Ga2Sn5 (I4/mmm) by ML-r2SCAN => absorption of a small sphere in water (400 to 700 nm) 4.28 μm²/μm³
YMg$_8$Zr$_3$Co$_3$Pt$_8$ (No. 164) by ML-r2SCAN => absorption of a small sphere in water (400 to 700 nm) 18.3 μm²/μm³
Ti$_2$PdAs$_2$ (No. 194) by ML-r2SCAN => absorption of a small sphere in water (400 to 700 nm) 14.8 μm²/μm³
Sc$_2$TiIr$_5$B$_2$ (No. 127) by ML-r2SCAN => absorption of a small sphere in water (400 to 700 nm) 8.57 μm²/μm³
Sr$_2$ScAu$_9$ (No. 49) by ML-r2SCAN => absorption of a small sphere in water (400 to 700 nm) 26.8 μm²/μm³
Ni4FeSi (C2/m) by ML-r2SCAN => absorption of a small sphere in water (400 to 700 nm) 15.8 μm²/μm³
V$_7$Pd$_8$N (No. 191) by ML-r2SCAN => absorption of a small sphere in water (400 to 700 nm) 11.7 μm²/μm³
Nb$_2$S$_3$ (No. 58) by ML-r2SCAN+rVV10 => absorption of a small sphere in water (400 to 700 nm) 9.6 μm²/μm³
BaAg$_2$Sb$_2$ (No. 129) by ML-r2SCAN+rVV10 => absorption of a small sphere in water (400 to 700 nm) 13.0 μm²/μm³
La$_2$RhCu$_3$Ge$_4$ (No. 115) by ML-r2SCAN => absorption of a small sphere in water (400 to 700 nm) 19.2 μm²/μm³
BPd$_8$Bi$_2$ (No. 71) by ML-r2SCAN => absorption of a small sphere in water (400 to 700 nm) 18.0 μm²/μm³
NdRu4Se12 (#204) by ML-r2SCAN => absorption of a small sphere in water (400 to 700 nm) 7.61 μm²/μm³